Estimates from a network trained on simulations for possibly hypothetical materials

[ML-r²SCAN+rVV10] Ti3AlN(100) (Pm-3m) on top of BaNb7O9(001) (P4/mmm) (remark: this method failed a lab check): interface separation energy = 2.95 J m-2